Formula  Method  Interface energy [J/m²]
Ni2P/InP(001) interface  ML-r2SCAN  0.85
Pt7Cu/Ga2AsSb(001) interface  ML-r2SCAN  -0.62
Rh2Sb/In2AsP(001) interface  ML-r2SCAN  0.38
MgLa on InGaAs2(110)  ML-r2SCAN  -2.27